Approximate values: calculated results with some random noise added.

Checked the approximate r2SCAN (VASP, relaxed) E_seg (bulk → site) for the Si/amorphous Ti₀.₅₀Si₀.₅₀ interface (sample 3) with Ga in place of Si at site 4 of layer 1 (neighboring atoms: 4 Ti and 4 Si) and got -1.31 eV.
With exchange and correlation described by approximate HSE06 + spin-orbit coupling, the E_seg (bulk → site) for the Sb-on-Si defect in atomic layer 3 (site 3, next to 4 Si atoms) of the Si/amorphous Co₀.₅₀Si₀.₅₀ junction, sample 2 is about -1.0 eV.
[approximate r2SCAN (VASP, relaxed, force limit: 0.01, spin orbit: False)] The E_seg (bulk → site) for the Sn-on-Si defect in atomic layer 3 (site 1, next to 4 Si atoms) of the Si/amorphous Ti₀.₅₀Si₀.₅₀ junction, sample 11 is -0.17 eV.
If approximate r2SCAN (VASP, unrelaxed, k points: 4, spin orbit: False) is used for the In-on-Si defect in atomic layer 4 (site 1, next to 4 Si atoms) of the Si/amorphous Ti₀.₅₀Si₀.₅₀ junction, sample 11, the resulting E_seg (bulk → site) is -0.84 eV.
